Values estimated by a neural network for real and hypothetical materials.

[ML-r2SCAN with HSE06's shift] amorphous Si63Na27Mo10 oxide (remark: a learned potential made the glass; this method failed a lab check): predicted Tauc gap = 4.54 eV
[ML-r2SCAN+rVV10] Se0.63In0.37 glass (remark: a learned potential made the glass): density = 5.50 g/cm³